{"formula": "MgIr₂In₇", "sg": "I4/mmm, #139", "xc": "ML-r2SCAN", "imaginary part of the interband dielectric function at 5 eV": 5.83}
{"formula": "SrIn₂Ge₂", "sg": "P3̄m1, #164", "xc": "ML-r2SCAN", "imaginary part of the interband dielectric function at 5 eV": 6.96}
{"formula": "ZnHf₂S₄", "sg": "Fd3̄m, #227", "xc": "ML-r2SCAN", "imaginary part of the interband dielectric function at 5 eV": 5.54}
{"formula": "Sr2GaAuSb", "sg": "Pmmn", "xc": "ML-r²SCAN+rVV10", "imaginary part of the interband dielectric function at 5 eV": 6.37}
{"formula": "Ho₂Ni₁₂P₇", "sg": "P6̄, #174", "xc": "ML-r2SCAN", "imaginary part of the interband dielectric function at 5 eV": 7.80}
{"formula": "Mg5Pt4Al", "sg": "P4/mmm", "xc": "ML-r2SCAN", "imaginary part of the interband dielectric function at 5 eV": 4.27}
{"formula": "Mg₈Ga₅Ag₃Au", "sg": "Immm, #71", "xc": "ML-r2SCAN", "imaginary part of the interband dielectric function at 5 eV": 2.18}
{"formula": "HfZr6TiSb2P6", "sg": "C2/m", "xc": "ML-r2SCAN", "imaginary part of the interband dielectric function at 5 eV": 10.1}
{"formula": "Sr₂PtSi₃", "sg": "Fmmm, #69", "xc": "ML-r2SCAN", "imaginary part of the interband dielectric function at 5 eV": 6.52}
{"formula": "Zn4PdPt3", "sg": "P4/mmm", "xc": "ML-r2SCAN", "imaginary part of the interband dielectric function at 5 eV": 6.49}
{"formula": "Ti₆Sb₂N", "sg": "P3̄m1, #164", "xc": "ML-r2SCAN", "imaginary part of the interband dielectric function at 5 eV": 9.7}
{"formula": "Ca₂Mg₃Ag₂Ga", "sg": "Cm, #8", "xc": "ML-r2SCAN", "imaginary part of the interband dielectric function at 5 eV": 2.74}
{"formula": "In₂SiMo₉Ru₄W₂", "sg": "Pmmm, #47", "xc": "ML-r2SCAN", "imaginary part of the interband dielectric function at 5 eV": 14.0}
{"formula": "Si₁₆Ni₂₇Ge₃₂", "sg": "Fm3̄m, #225", "xc": "ML-r2SCAN", "imaginary part of the interband dielectric function at 5 eV": 12.2}
{"formula": "Sr₄Al₉Si₅", "sg": "R3̄m, #166", "xc": "ML-r2SCAN", "imaginary part of the interband dielectric function at 5 eV": 5.96}
{"formula": "YAu5", "sg": "P6/mmm", "xc": "ML-r2SCAN", "imaginary part of the interband dielectric function at 5 eV": 5.70}
{"formula": "Rh₅IrAl₆", "sg": "P2₁/m, #11", "xc": "ML-r2SCAN", "imaginary part of the interband dielectric function at 5 eV": 5.67}
{"formula": "RhRu₂Zn₂", "sg": "P3̄, #147", "xc": "ML-r2SCAN", "imaginary part of the interband dielectric function at 5 eV": 6.65}
{"formula": "LaRh₄In₆", "sg": "I4̄2m, #121", "xc": "ML-r2SCAN", "imaginary part of the interband dielectric function at 5 eV": 7.08}
{"formula": "Zr7ScBiSb3", "sg": "P2/m", "xc": "ML-r2SCAN", "imaginary part of the interband dielectric function at 5 eV": 10.4}
{"formula": "Hg₃SeS₂", "sg": "Cmc2₁, #36", "xc": "ML-r²SCAN+rVV10", "imaginary part of the interband dielectric function at 5 eV": 6.79}
{"formula": "Zr₇TaB₃W₃", "sg": "P3c1, #158", "xc": "ML-r2SCAN", "imaginary part of the interband dielectric function at 5 eV": 11.9}
{"formula": "Nd₂Ir₃Ru₆Rh₃", "sg": "I4/mmm, #139", "xc": "ML-r2SCAN", "imaginary part of the interband dielectric function at 5 eV": 7.99}
{"formula": "Al₄CoRh₃Au₄", "sg": "P2/c, #13", "xc": "ML-r2SCAN", "imaginary part of the interband dielectric function at 5 eV": 7.01}
{"formula": "Nb₄ZnAlFe₂", "sg": "P6̄m2, #187", "xc": "ML-r2SCAN", "imaginary part of the interband dielectric function at 5 eV": 10.1}
{"formula": "Ag₂ZnGeTe₂Se₂", "sg": "Fmm2, #42", "xc": "ML-r²SCAN+rVV10", "imaginary part of the interband dielectric function at 5 eV": 8.8}
{"formula": "SrNi2Sn", "sg": "R-3m", "xc": "ML-r2SCAN", "imaginary part of the interband dielectric function at 5 eV": 4.56}
{"formula": "TmAgIn", "sg": "P6̄2m, #189", "xc": "ML-r2SCAN", "imaginary part of the interband dielectric function at 5 eV": 5.53}
{"formula": "CoAuZn₆", "sg": "P4/mmm, #123", "xc": "ML-r2SCAN", "imaginary part of the interband dielectric function at 5 eV": 5.61}
{"formula": "Ti₂HfRu₆", "sg": "C2/m, #12", "xc": "ML-r2SCAN", "imaginary part of the interband dielectric function at 5 eV": 11.6}
{"formula": "TiAlGa7Cu5", "sg": "Pm", "xc": "ML-r2SCAN", "imaginary part of the interband dielectric function at 5 eV": 7.06}
{"formula": "Cd₂Fe₂RuRh₃", "sg": "Cm, #8", "xc": "ML-r2SCAN", "imaginary part of the interband dielectric function at 5 eV": 6.25}